compound  symmetry  method  ratio of bulk to shear moduli (K/G)
Al3Cr7Te16 (aluminum chromium telluride)  R3m, No. 160  ML-r2SCAN meta-GGA  2.21
Pd4NiGaP (palladium nickel gallium phosphide)  P6_3mc, No. 186  ML-r2SCAN meta-GGA  3.21
Nb-Pd-Ga compound Nb2PdGa  P2_1/m, No. 11  ML-r2SCAN meta-GGA  3.68
La3Au4Si2  C2/m  ML-r2SCAN meta-GGA  2.34
Nb4InAlC2 (niobium indium aluminum carbide)  P-6m2, No. 187  ML-r2SCAN meta-GGA  1.58
ThGa4C4 (thorium gallium carbide)  I4/m, No. 87  ML-r2SCAN meta-GGA  1.60
Sc-Pd-Ag compound Sc3Pd2Ag4  P2/m, No. 10  ML-r2SCAN meta-GGA  3.08
Sc5IrSi4  P4/mmm  ML-r2SCAN meta-GGA  2.01
ScMn2As2 (scandium manganese arsenide)  I4/mmm, No. 139  ML-r2SCAN meta-GGA  3.12
VCrB4 (vanadium chromium boride)  Immm, No. 71  ML-r2SCAN meta-GGA  1.096
B8H12CdAl8O4  P21/c  ML-r²SCAN+rVV10  1.68
Y-Sc-Zn-Rh compound YSc7Zn12Rh6  P-31m, No. 162  ML-r2SCAN meta-GGA  2.99
double perovskite Ca2ScSbO6  -  ML-r2SCAN meta-GGA  1.73
ordered VIn0.25Ga0.75  R-3m, No. 166  ML-r2SCAN meta-GGA  1.77
YTh2GeSi4  Amm2, No. 38  ML-r2SCAN meta-GGA  1.89
VMoC (vanadium molybdenum carbide)  Pna2_1, No. 33  ML-r2SCAN meta-GGA  1.80